Surrogate-model predictions

Within ML-estimated r2SCAN+rVV10, a FeCo(110)/PtCoO<sub>2</sub>(11-20) junction is found to have a work of separation of 3.07 J/m².
Within ML-estimated r2SCAN+rVV10, a PtCoO<sub>2</sub>(0001)/Pd(110) junction is found to have a work of separation of 4.43 J/m².
a NiSi<sub>2</sub>(110)/ScVO<sub>4</sub>(101) junction was studied in ML-estimated r2SCAN+rVV10 (remark: this method failed a lab check: work of separation), where its work of separation equals 0.64 J/m².
Within ML-estimated r2SCAN+rVV10, I4/m Hf5Te4(110) on F-43m GaN(110) (remark: this method failed a lab check: work of separation) is found to have a work of separation of 1.08 J/m².
P63/mmc Ti(0001) on Pnma Ca2SiO4(010) was studied in ML-estimated r2SCAN+rVV10 (remark: this method failed a lab check: work of separation), where its work of separation equals 1.53 J/m².
Within ML-estimated r2SCAN+rVV10, a TmIn<sub>3</sub>(100)/TiRu(110) junction is found to have a work of separation of 3.1 J/m².
Within ML-estimated r2SCAN+rVV10, a CaGa<sub>4</sub>O<sub>7</sub>(100)/K<sub>2</sub>PtS<sub>2</sub>(011) junction is found to have a work of separation of 0.71 J/m².
Within ML-estimated r2SCAN+rVV10, the Sn-terminated Ti<sub>2</sub>SnC(0001)/Ce(001) interface (remark: this method has passed no lab check, and failed one on pairs that react) is found to have a work of separation of 2.81 J/m².
a LaRu<sub>2</sub>(110)/Ta<sub>2</sub>AlC(0001) junction was studied in ML-estimated r2SCAN+rVV10, where its work of separation equals 4.8 J/m².
a V<sub>8</sub>N(110)/Ga<sub>4</sub>GeO<sub>8</sub>(001) junction was studied in ML-estimated r2SCAN+rVV10 (remark: this method failed a lab check: work of separation), where its work of separation equals 3.57 J/m².
Within ML-estimated r2SCAN+rVV10, a LiGa(110)/ZnSnSb<sub>2</sub>(110) junction (remark: this method failed a lab check: work of separation) is found to have a work of separation of 1.46 J/m².
the ZnGa<sub>2</sub>O<sub>4</sub>(001)/Zn(0001) interface was studied in ML-estimated r2SCAN+rVV10 (remark: this method failed a lab check: a work of adhesion's change between two substrates), where its work of separation equals 1.07 J/m².